Surrogate-model predictions

## monoclinic Li3TaO4 (001) grown on stannite Cu2CdGeTe4 (001)
estimated r²SCAN+rVV10 results
work of separation (WoS): 0.61 J/m2

## orthorhombic IrGe (011) grown on trigonal SiO2 (10-10)
estimated r²SCAN+rVV10 results
remark: this method failed a lab check: work of separation
work of separation (WoS): 1.81 J/m2

## M'-GdTaO4 (010) grown on trigonal Nd2O2S (0001)
estimated r²SCAN+rVV10 results
work of separation (WoS): 1.29 J/m2

## Fm-3m NaF(100) on P63mc MgTe(10-10)
estimated r²SCAN+rVV10 results
work of separation (WoS): 0.48 J/m2

## tetragonal FePd (101) grown on zircon-type NbBO4 (110)
estimated r²SCAN+rVV10 results
remark: this method failed a lab check: work of separation
work of separation (WoS): 1.73 J/m2

## orthorhombic ScGe2 (021) grown on cubic KZnF3 (110)
estimated r²SCAN+rVV10 results
remark: this method failed a lab check: work of separation
work of separation (WoS): 1.14 J/m2

## pyrochlore Gd2Ti2O7 (110) grown on orthorhombic Sr3GeO (100)
estimated r²SCAN+rVV10 results
work of separation (WoS): 1.38 J/m2

## cubic Ca3SnO (110) grown on tetragonal CdSnP2 (110)
estimated r²SCAN+rVV10 results
work of separation (WoS): 1.24 J/m2

## TaN (11-20) [P-62m] grown on TiSi2 (010) [Fddd]
estimated r²SCAN+rVV10 results
work of separation (WoS): 2.44 J/m2

## P-43m Cu3VS4(100) on Cmc21 K2Se3(010)
estimated r²SCAN+rVV10 results
work of separation (WoS): 0.93 J/m2

## cubic LaMg (100) grown on hexagonal Hf5Ge3 (0001)
estimated r²SCAN+rVV10 results
work of separation (WoS): 2.33 J/m2

## fcc Pd (100) grown on orthorhombic Na2S5 (011)
estimated r²SCAN+rVV10 results
remark: this method failed a lab check: work of separation
work of separation (WoS): 1.57 J/m2

## Fm-3m LaH2(110) on I4/m Ta4N5(001)
estimated r²SCAN+rVV10 results
work of separation (WoS): 1.75 J/m2

## hexagonal Cr2AlC (0001) grown on bcc Cr (100)
estimated r²SCAN+rVV10 results
work of separation (WoS): 4.26 J/m2

## Fm-3m YH2(111) on R-3m Sr3V2O8(0001)
estimated r²SCAN+rVV10 results
remark: this method failed a lab check: work of separation
work of separation (WoS): 0.57 J/m2

## Ir(001) on Sc-ended ScB2(0001) (aluminium diboride structure)
estimated r²SCAN+rVV10 results
remark: this method has passed no lab check, and failed one on pairs that react
interfacial cleavage energy: 5.99 J/m2

## I4/mcm TiSb2(112) on R-3m Ca2Pt3O8(0001)
estimated r²SCAN+rVV10 results
remark: this method failed a lab check: work of separation
work of separation (WoS): 2.09 J/m2

## hexagonal Ru (10-11) grown on monoclinic NbSe3 (001)
estimated r²SCAN+rVV10 results
work of separation (WoS): 2.59 J/m2

## orthorhombic Ta5B6 (111) grown on orthorhombic PtGe2 (110)
estimated r²SCAN+rVV10 results
work of separation (WoS): 2.79 J/m2

## fcc Co (111) grown on rhombohedral ZnTiO3 (0001)
estimated r²SCAN+rVV10 results
remark: this method failed a lab check: work of separation
work of separation (WoS): 1.04 J/m2

## B27-TiB (101) grown on orthorhombic BaCl2 (001)
estimated r²SCAN+rVV10 results
remark: this method failed a lab check: work of separation
work of separation (WoS): 1.19 J/m2

## fluorite-type HgF2 (110) grown on tetragonal BaO2 (001)
estimated r²SCAN+rVV10 results
work of separation (WoS): 0.98 J/m2

## rhombohedral Bi (0001) grown on cubic InSb (111)A
estimated r²SCAN+rVV10 results
remark: this method failed a lab check: work of separation
work of separation (WoS): 0.54 J/m2

## Pm-3m HfRu(100) on R-3m Ba3V2O8(01-12)
estimated r²SCAN+rVV10 results
remark: this method failed a lab check: work of separation
work of separation (WoS): 1.33 J/m2